{"formula": "Zn2Sn2AsP3", "sg": "C2, monoclinic", "xc": "ML-r2SCAN meta-GGA", "static k value": 13.4}
{"formula": "Mg9Zn3H2O13", "sg": "Pm-3m, cubic", "xc": "ML-r²SCAN+rVV10", "bulk modulus K [GPa]": 165}
{"formula": "Ga2O3", "sg": "C2/m", "case": "interstitial Pt", "xc": "an ML model of the study of a defect (r²SCAN, against HSE06's band edges)", "remark": "further charges may be stable", "ΔE_f of the defect at midgap under optimal growth conditions for its formation [eV]": 3.94}
{"formula": "R-3 Ba2BiSbO6(01-12) on P42/mnm HfO2(100)", "xc": "ML-r²SCAN+rVV10 with HSE06 band edges", "valence band offset ΔE_v (positive if lower in HfO2) [eV]": 2.01}
{"formula": "SrAuO2", "sg": "R-3m, rhombohedral", "xc": "ML-r²SCANh", "static k value": 8.4}
{"formula": "BiScS3", "sg": "R3c", "case": "(11-20) surface", "xc": "ML-r²SCAN+rVV10", "ionization potential (IP) [eV]": 6.01}
{"formula": "Na3BaCa2Sb3", "sg": "Amm2, orthorhombic", "xc": "ML-r²SCAN+rVV10", "remark": "without LO-TO splitting", "highest phonon wavenumber at q = 0 (without LO–TO splitting) [cm-1]": 219}
{"formula": "Mo2Re", "sg": "I4/mmm", "case": "(110) surface", "xc": "ML-r2SCAN meta-GGA", "surface energy [J/m²]": 3.04}